{"compound": "intermetallic FeNi12Pt3", "space_group": "P4/mmm", "method": "ML-DFT (r2SCAN)", "imaginary part of the interband dielectric function at 0.75 eV": 46.6}
{"compound": "Ba3Ga2ZrO8 (barium gallium zirconium oxide)", "space_group": "P-3m1", "method": "ML-r2SCAN+U", "single-crystal elastic constant C11 [GPa]": 180}
{"compound": "BaCa3(O2)4", "space_group": "P2/c", "method": "ML-DFT (r2SCAN)", "highest polar LO phonon frequency [1/cm]": 892}
{"compound": "Sb2Al5", "space_group": "P4/mbm", "method": "ML-DFT (r2SCAN)", "optical reflectivity R at 650 nm [%]": 76.4}
{"compound": "MnSi (manganese silicide)", "space_group": "P213", "method": "ML-DFT (r2SCAN)", "absorption cross section per particle volume (C_abs/V) for a small sphere immersed in water, 400 to 700 nm [μm²/μm³]": 12.1}
{"compound": "La4SiSbS2", "space_group": "P2/m", "method": "ML-r2SCAN+rVV10", "ħω_p (intraband, unscreened) [eV]": 3.20}
{"compound": "LiScH2F2", "space_group": "I41/a", "method": "ML-DFT (r2SCAN)", "electron polaron coupling constant α": 4.3}
{"compound": "Ni3GeS5", "space_group": "Pbca", "method": "ML-r2SCAN+rVV10", "light transmittance τv of a 10 nm layer [%]": 34.2}